ML estimates for possibly hypothetical materials (not first-principles results).

Au7Sb (C2/m) / ML-r²SCAN / plasma frequency ω_p 5.80 eV
hexagonal B2Co6S10Ti3 (P-6m2), neutral boron vacancy defect, boron chemical potential at its upper limit / ML-r²SCAN / defect formation enthalpy ΔH_f 1.29 eV
monoclinic Ni2O6PaY (P2_1/c), (1 0 0) surface plane, from the bulk band edges / ML-r2SCAN+U / ionization potential (IP) 5.69 eV
orthorhombic CrN4Nb2Sr (Cmcm) / ML-r²SCAN / shear modulus μ 118 GPa
Nb6C5 contact on CdZnTe2(001) / ML-r²SCAN / interfacial energy γ 1.23 J/m^2
monoclinic Cs2Sc (P2_1/m), (1 0 -2) surface plane / ML-r²SCAN / workfunction 1.98 eV
Ti2O (P-3m1), (01-12) surface / ML-r²SCAN / surface formation energy 1.99 J/m^2
amorphous B0.507C0.493:H (31 at.% H, ρ = 1.558 g/cm³) / ML-r2SCAN+rVV10 (remark: a learned potential made the glass) / Young's modulus 94 GPa
tetragonal Te4Th (P4/mcc) / ML-r²SCAN / electron-phonon resistivity at 300 K 89 μΩ·cm
tetragonal AuCa3Pt2 (P4/mmm), (1 0 3) surface plane / ML-RPBE / ΔE_OH* (RPBE) -1.33 eV
Fddd TiSi2(111) on I4/mmm Sr2ZnN2(001) / ML-r2SCAN+rVV10 with HSE06 band edges (remark: this method failed a lab check) / Φ_Bn 0.67 eV
monoclinic AgAlSeTe (Cc), selenium vacancy defect / ML-DD-RSH-CAM (remark: further charges may be stable) / charge-state transition level (-1/0) referenced to the VBM 1.80 eV
In0.5625Ga0.4375As/Al0.75Ga0.25As0.5Sb0.5 on ZnTe(001) / ML-HSE06+SOC (remark: this method failed a lab check) / E_c(Al0.75Ga0.25As0.5Sb0.5) - E_c(In0.5625Ga0.4375As) 1.06 eV
trigonal Ba2CaS3 (P-3m1) / ML-r2SCAN+rVV10 / shear modulus μ 29.7 GPa
triclinic AuI4NaO12 (P1) / ML-HSE / predicted electronic band gap 3.62 eV
a-SiO2/a-HfO2 interface with Li–Sn oxide interlayer (cation ratio 75:25) / ML-r²SCAN (remark: a learned potential made the glass; this method failed a lab check; the HfO2 is largely crystalline) / V_th shift -0.705 V